Estimated by a model fitted to DFT

HoMg(110) [Pm-3m]/HfIr3(100) [Pm-3m] by estimated r2SCAN+rVV10 → work of separation 4.49 J/m²
LaGa2(0001) [P6/mmm]/VNi3(112) [I4/mmm] by estimated r2SCAN+rVV10 → work of separation 3.74 J/m²
PdTe(10-10) [P63/mmc]/ScF3(110) [Pm-3m] by estimated r2SCAN+rVV10 (remark: this method failed a lab check: work of separation) → work of separation 0.33 J/m²
I4/mmm WSi2(101) on P4/nmm TaMoN(001) by estimated r2SCAN+rVV10 → work of separation 1.85 J/m²
I-42d CaGeN2(110) on Pnma Cd2GeAs4(001) by estimated r2SCAN+rVV10 → work of separation 0.92 J/m²
Lu2Si2O7(010) [C2/m]/ScN(100) [Fm-3m] by estimated r2SCAN+rVV10 → work of separation 1.47 J/m²
TbZn(110) [Pm-3m]/ZnS(110) [F-43m] by estimated r2SCAN+rVV10 (remark: this method failed a lab check: work of separation) → work of separation 1.65 J/m²
LaTe(100) [Fm-3m]/RuSi(110) [P213] by estimated r2SCAN+rVV10 (remark: this method failed a lab check: work of separation) → work of separation 2.11 J/m²
TiB2(0001) [P6/mmm]/Sr2NI(0001) [R-3m] by estimated r2SCAN+rVV10 (remark: this method failed a lab check: work of separation) → work of separation 0.94 J/m²
P6/mmm YB2(10-11) on Fm-3m NaCl(110) by estimated r2SCAN+rVV10 (remark: this method failed a lab check: work of separation) → work of separation 0.61 J/m²
Zr(0001) deposited on LaInO3(001) (orthorhombic perovskite structure) by estimated r2SCAN+rVV10 (remark: this method failed a lab check: a work of adhesion's change between two substrates) → work of separation 3.93 J/m²
LaZn5(0001) [P6/mmm]/CuNbO3(021) [C2/m] by estimated r2SCAN+rVV10 (remark: this method failed a lab check: work of separation) → work of separation 1.63 J/m²
HfB2(11-20) [P6/mmm]/YPt2(100) [Fd-3m] by estimated r2SCAN+rVV10 → work of separation 3.98 J/m²
Pm-3m KTaO3(110) on Pnma CaZrO3(100) by estimated r2SCAN+rVV10 → work of separation 2.98 J/m²
HoRh(110) [Pm-3m]/BN(0001) [P63/mmc] by estimated r2SCAN+rVV10 (remark: this method failed a lab check: work of separation) → work of separation 0.53 J/m²
Pbcn Mo2C(101) on I41/amd TbPO4(100) by estimated r2SCAN+rVV10 (remark: this method failed a lab check: work of separation) → work of separation 1.46 J/m²
Rh2S3(010) [Pbcn]/BaF2(110) [Fm-3m] by estimated r2SCAN+rVV10 → work of separation 0.4 J/m²
Ibam Ti6Ge5(010) on Pm-3m ScPt3(100) by estimated r2SCAN+rVV10 → work of separation 3.98 J/m²
Fm-3m Pt(100) on I-42d CdGeAs2(110) by estimated r2SCAN+rVV10 (remark: this method failed a lab check: work of separation) → work of separation 3.45 J/m²
P63/mmc Tm(10-11) on P42/mnm TiO2(110) by estimated r2SCAN+rVV10 (remark: this method failed a lab check: work of separation) → work of separation 3.61 J/m²
PtCoO2(11-20) [R-3m]/Ba2HfS4(001) [I4/mmm] by estimated r2SCAN+rVV10 (remark: this method failed a lab check: work of separation) → work of separation 1.32 J/m²
Fm-3m Pt(111) on R3m Ga3PO7(11-20) by estimated r2SCAN+rVV10 (remark: this method failed a lab check: work of separation) → work of separation 1.87 J/m²
Ni3Ge(100) [Pm-3m]/CaAgP(10-10) [P-62m] by estimated r2SCAN+rVV10 (remark: this method failed a lab check: work of separation) → work of separation 3.43 J/m²
PaN(100) [Fm-3m]/YRh2(100) [Fd-3m] by estimated r2SCAN+rVV10 → work of separation 3.32 J/m²
B6O(0001) [R-3m]/La4Ti3O12(0001) [R-3] by estimated r2SCAN+rVV10 → work of separation 2.16 J/m²
Pb2OClF(010) [Cmme]/InGaN2(100) [Pmc21] [wurtzite (11-20)] by estimated r2SCAN+rVV10 → work of separation 0.82 J/m²
Pm-3n V3Sn(111) on P-3m1 Pd3P2S8(0001) by estimated r2SCAN+rVV10 (remark: this method failed a lab check: work of separation) → work of separation 3.11 J/m²
LaSn3(111) [Pm-3m]/PbI2(0001) [P63mc] by estimated r2SCAN+rVV10 (remark: this method failed a lab check: work of separation) → work of separation 0.3 J/m²
Fm-3m Pd(100) on Pbcn FeAl3Si2(001) by estimated r2SCAN+rVV10 → work of separation 4.9 J/m²
I222 Ag2BaSnSe4(010) on Immm Sr2PdO3(001) by estimated r2SCAN+rVV10 → work of separation 0.35 J/m²
TmOI(001) [P4/nmm]/Gd3NbO7(010) [Cmcm] by estimated r2SCAN+rVV10 → work of separation 0.43 J/m²
Na(110) [Im-3m]/YRh2(100) [Fd-3m] by estimated r2SCAN+rVV10 → work of separation 1.38 J/m²